These calculated values have been blurred a little, so none is exact

HfZrO4 (Pc), N in place of one O atom, an ordered alloy by approximate HSE06 => ε(+2/+1) above the valence band maximum 1.91 eV